Please note that all values here are machine-learned estimates of the indicated method's results, not actual calculations or measurements. Some random noise has been added.

The predicted relaxed work of separation (impurity left on the energetically preferred surface) for the interface between Sb(0001) and ZnO(10-10) (wurtzite structure) containing an amount of Cr equivalent to 1.83 ML (remark: this method failed a lab check: a work of adhesion's change between two substrates), using ML-predicted r2SCAN+rVV10, is 1.5 J/m².
Method: ML-predicted HSE06; property: sequential binding energy (energy with which the preformed neutral cluster holds one further neutral interstitial); structure: the Mn interstitial held at a monovacancy with three Sn substituted in its first shell in Si; value: 2.6 eV.
The ML-predicted HSE06 binding energy (drop in energy from two distant neutral defects to one neutral pair) for the nearest-neighbour pair of one As atom in place of a host O atom and the Cd_Zn substitutional defect in ZnO is about 0.21 eV.
As for a pair of adjacent defects in SrTiO3 comprising one N atom in place of a host O atom and Nb at a site normally held by Ti, the neutral-pair binding energy (positive when the pair is more stable than its separate neutral parts) with ML-predicted HSE06 comes out at 2.7 eV.
For reference, the ML-predicted HSE06 defect-pair binding energy (all species neutral, positive for attraction) for one Sb atom in place of a host O atom immediately neighbouring an interstitial W atom in anatase TiO2 is 1.85 eV.
If you need the interfacial work of separation (both surfaces relaxed, impurity retained by the one that binds it more strongly) for In(101) bonded to 4H-type SiC(11-20) with 0.58 ML of Cl in between (remark: this method failed its lab check), ML-predicted r2SCAN+rVV10 gives about 1.6 J/m2.
Turning to Cu2O with substitutional P on the Cu site sitting right next to one As atom in place of a host Cu atom, the ML-predicted HSE06 neutral complex binding energy amounts to 1.96 eV.
The binding energy (cost of moving the two defects far apart, all species neutral) obtained with ML-predicted HSE06 for zinc-blende AlAs with a single Ru interstitial sitting right next to a vacant Al site is 3.99 eV.
This section concerns the In_Si substitutional defect in the interfacial region of V3Si/SiGe(001) (remark: an idealized interface), whose interface segregation energy (lowest-energy interface site minus semiconductor bulk site) in ML-predicted r2SCAN is about -1.09 eV.
Here the separation energy per unit area (after relaxation, impurity kept on the side that minimizes the energy) for the Pt(001)/monoclinic tungsten trioxide-type WO3(001) stack with 2.8e14 atoms/cm² of N between the layers (remark: not checked against measurements) is given by ML-predicted r2SCAN as 0.2 J/m2.
The ML-predicted r2SCAN number for the segregation energy of the Y/Ge(111) heterointerface hosting Ga on the Ge sublattice (remark: an idealized interface) is -0.9 eV.
Question: For Ge containing interstitial vanadium and one Be atom in place of a host Ge atom as nearest neighbours, what is the pair binding energy (energy of the isolated neutral defects minus that of the neutral pair) in ML-predicted HSE06? Answer: 1.99 eV.
Note on the Cu-on-Si substitution as a nearest neighbour of substitutional Se on the Si site in SiGe (F-43m): pairing energy (isolated neutral defects minus neutral pair, positive if bound) with ML-predicted HSE06 is 1.2 eV.
Turning to the dopant-decorated vacancy Bi3V in silicon with the Hf_i defect attached, the ML-predicted HSE06 sequential binding energy (energy with which the preformed neutral cluster holds one further neutral interstitial) amounts to 1.75 eV.
This section concerns Zn at an interstitial site trapped by the vacancy-centred AsV cluster in silicon, whose neutral-interstitial binding energy in ML-predicted HSE06 is 5.1 eV.
Note on monoclinic ZrO2 with an empty O lattice site sitting right next to the Pt_i defect: neutral-pair binding energy with ML-predicted HSE06 is 2.7 eV.
As for an extra Ag atom between lattice sites at the buried interface of MoIr-covered SiGe(001) (remark: an idealized interface), the bulk-to-interface transfer energy (dopant energy at the best interface site minus that in the semiconductor) with ML-predicted r2SCAN comes out at about -2.4 eV.
